Neural-network predictions for materials that may not exist (not simulated directly)

At the ML-r2SCAN level, Pd$_{3}$In [Pmmn, #59] shows an imaginary part of the interband dielectric function at 1 eV of 33. At the ML-r2SCAN level, YbP$_{2}$ [Fmmm, #69] shows a hole polaron effective mass of 2.1 m0. According to ML-r²SCAN+U, KCoP$_{3}$O$_{9}$ [P2$_{1}$, #4] has a spontaneous magnetization of 0.13 T. At the ML-r2SCAN level, U$_{3}$P$_{6}$TeO$_{24}$ [P2$_{1}$/m, #11] shows a transverse acoustic velocity of 2.4 km/s.